The following values are all machine-learning estimates of the named functional's results, rather than calculations or measurements. Some random noise has been added.

Turning to the Sb4V complex in diamond-cubic Ge (Fd-3m), the ML-predicted HSE06 total neutral-cluster binding energy amounts to 5.6 eV.
Checked the ML-predicted HSE06 association energy (energy released on pairing) for neutral pair from neutral constituents for Cu on Si's site next to interstitial H in diamond cubic Si (Fd-3m) and got 1.61 eV.
According to ML-predicted HSE06, the stepwise interstitial binding energy for Mo at an interstitial site trapped by the vacancy-centred Al4V cluster in elemental silicon (remark: all defects neutral) equals 2.01 eV.
With ML-predicted HSE06, the pair binding energy (positive means attraction) for neutral defects for the Cd(Ge)–Fe(i) center in Ge (germanium) is 1.3 eV.
With exchange and correlation described by ML-predicted HSE06, the attachment energy (one extra neutral interstitial joining a neutral cluster, positive if bound) for Ge containing the Zr interstitial attached to a cluster of two P substituted next to a vacancy is 2.97 eV.
With ML-predicted HSE06, the trap binding energy (last interstitial only, all species neutral, positive if trapped) for an interstitial Co atom added to a vacancy whose nearest neighbours include four B in Si-I is 1.7 eV.
The predicted binding energy (positive if they attract) (between neutral defects) for the Pt_i–Mo_i center in diamond-cubic Ge (#227), using ML-predicted HSE06, is 1.0 eV.
Checked the ML-predicted HSE06 complex binding energy for neutral defects (> 0 is attractive) for Co on Ge's site next to P on Si's site in zinc-blende SiGe (F-43m, an ordered alloy) and got about 1.4 eV.
Property: association energy (isolated defects minus complex) for neutral pair from neutral constituents; system: the (Na_i + Co_Si) complex in diamond cubic Si; ML-predicted HSE06 value: 1.0 eV.
The ML-predicted HSE06 number for the trapping energy (energy released when the neutral cluster binds one more neutral interstitial) of the defect in diamond-cubic germanium (Fd-3m) made by adding interstitial N to the vacancy-centred Sb3V cluster is about 1.83 eV.
ML-predicted HSE06 predicts the incremental interstitial binding energy for Si (elemental silicon) containing a single Mo interstitial attached to the vacancy-centred Se3V cluster (remark: all defects neutral) to be 1.3 eV.
ML-predicted HSE06 predicts the complex binding energy for neutral defects (positive = bound) for a nearest-neighbor Cu_Ge–Hf_i pair in α-Ge to be 2.2 eV.
Entry for a tantalum substitutional neighboring a boron substitutional (TaGe–BGe) in diamond-cubic germanium: ML-predicted HSE06 pair binding energy (neutral pair from neutral constituents, energy released on pairing) = 1.25 eV.
The ML-predicted HSE06 number for the binding energy (positive if they attract) (between neutral defects) of the Y-Br pair (Y(Si)–Br(Si)) in diamond cubic Si (Fd-3m) is 3.5 eV.
Note that the ML-predicted HSE06 association energy (neutral pair from neutral constituents, positive means attraction) for substitutional Li neighboring substitutional Zr (Li_Si–Zr_Si) in silicon is 3.0 eV.
Within the ML-predicted HSE06 approximation, the full dissociation energy (cost of separating the cluster into a vacancy and individual dopants, all neutral) for a complex of one vacancy and one N and one Sb on adjoining lattice sites in diamond-cubic Ge (Fd-3m) takes the value about 3.2 eV.
